{"formula": "rubidium yttrium oxide Rb2Y4O7", "sg": "#162", "case": "(10-10)-oriented surface", "xc": "ML-r²SCAN+rVV10", "ionization potential (IP) [eV]": 4.1}
{"formula": "Sr3MgPO6", "sg": "#15", "xc": "ML-r²SCAN+U", "E_form [eV atom⁻¹]": -3.0}
{"formula": "Ba3VAsO7", "sg": "#107", "xc": "ML-r²SCAN+U", "estimated energy band gap [eV]": 1.9}
{"formula": "beta-W", "case": "dilute-limit Sr incorporation", "xc": "ML-r²SCAN", "ΔH_sol (elemental solute reference) [eV]": 6.5}
{"formula": "InSbO4", "sg": "#14", "case": "Mg at the In position", "xc": "ML-r²SCAN with HSE06 band edges", "remark": "further charges may be stable", "(0/−1) CTL above the VBM [eV]": 1.0}
{"formula": "lanthanum zinc silver fluoride LaZnAg3F11", "sg": "#156", "xc": "ML-r²SCAN", "clamped-ion dielectric permittivity ε(∞)": 3.8}
{"formula": "Fm-3m Au(100) on R-3m Cs2O(10-14), fit 3", "xc": "ML-r²SCAN+rVV10", "remark": "this method failed a lab check", "ideal work of separation (W_sep) [J/m2]": 0.9}
{"formula": "Fm-3m Cu(111) on R32 Ga7Te10(01-12)", "xc": "ML-r²SCAN+rVV10 with HSE06 band edges", "remark": "this method failed a lab check", "barrier height ΦBn [eV]": 0.8}
{"formula": "Ca2Nb2O7", "sg": "Cmcm", "case": "neutral O vacancy, O-rich", "xc": "ML-r²SCAN", "defect formation energy [eV]": 5.5}
{"formula": "Ba3Ge7As4", "sg": "#12", "xc": "ML-r²SCAN", "K0 [GPa]": 48}
{"formula": "B-terminated NbB2 (0001) (aluminium diboride structure) with a Co (0001) overlayer", "xc": "ML-r²SCAN+rVV10", "remark": "this method failed a lab check", "separation work [J/m2]": 4.4}
{"formula": "scandium niobium carbide ScNbC", "sg": "#156", "case": "(11-21)-oriented surface", "xc": "ML-r²SCAN", "surface energy per unit area [J/m2]": 1.8}
{"formula": "Ga0.8Si0.2O1.6/ML WS2 insulator-semiconductor interface", "xc": "ML-r²SCAN with hybrid band edges", "remark": "a learned potential made the glass; this method failed a lab check", "electron barrier from WS2 into Ga0.8Si0.2O1.6 [eV]": 0.1}
{"formula": "KSrBr2Cl", "sg": "#5", "xc": "ML-r²SCAN+rVV10", "electron effective mass [m0]": 0.4}
{"formula": "interface of LaAl0.5Y0.5O3 with SrTiO3, (001) orientation, at the in-plane lattice constant of PrScO3", "xc": "an ML model of a dielectric-dependent hybrid + spin-orbit coupling", "remark": "this method failed a lab check", "hole barrier from LaAl0.5Y0.5O3 into SrTiO3 [eV]": -0.4}
{"formula": "lanthanum chloride LaCl3", "sg": "#148", "xc": "ML-HSE", "estimated energy band gap [eV]": 6.1}